# Values estimated by a neural network for known or invented materials (not calculations)

When Ba3Fe2Se9 (P21/c) is calculated with ML-r2SCAN+rVV10, the electron effective mass is 3 mₑ.
When cubic AlBa₂O₆Pa (Fm3̄m, no. 225) is calculated with ML-r2SCAN, without spin-orbit coupling, over all directions, the electron effective mass is 22 mₑ.